compound  functional  interfacial dipole energy [eV]
MgSc2S4(110) on In2S3(001)  ML-r2SCAN+rVV10  -0.2
P6/mmm LaCu2(0001) on C2/c LuNbO4(110)  ML-r2SCAN+rVV10  1.3
PtCoO2(0001) on AlInP2(100) [zincblende (110)]  ML-r2SCAN+rVV10  0.5
MgAl2O4(111) on AuI(001), fit 2  ML-r2SCAN+rVV10  -0.7